Estimates for ideal, clean interfaces

Hf(101̄1)/TiB(001) / surrogate r2SCAN+rVV10 / ideal work of separation (W_sep): 5.36 J/m2
Zr₅Te₆(112̄0)/Nb₃Si₂(100) / surrogate r2SCAN+rVV10 / ideal work of separation (W_sep): 3.27 J/m2